Estimates for ideal, clean interfaces

crystal, method, remark, ideal work of separation (W_sep) [J/m2]
AlF3(01-12) on a Ca2GeO4(010) substrate, ML-r2SCAN+rVV10, -, 0.89
NbB2(10-11) on a SrAs(10-10) substrate, ML-r2SCAN+rVV10, this method failed a lab check: work of separation, 1.74
Ge4As2Te7(0001) on a Sr2PdO3(001) substrate, ML-r2SCAN+rVV10, -, 0.44
Cmcm YGe(111) on R-3m MgAl2Se4(0001), ML-r2SCAN+rVV10, this method failed a lab check: work of separation, 0.41
Sb2Te2Se(0001) on a SrCl2(111) substrate, ML-r2SCAN+rVV10, -, 0.18
P42/mnm RuO2(100) on P-3m1 BaMg2P2(0001), ML-r2SCAN+rVV10, this method failed a lab check: work of separation, 1.36
Pd(100) on a Zr3O(0001) substrate, ML-r2SCAN+rVV10, -, 5.56
ThN(111) on a BaZnOS(010) substrate, ML-r2SCAN+rVV10, this method failed a lab check: work of separation, 1.05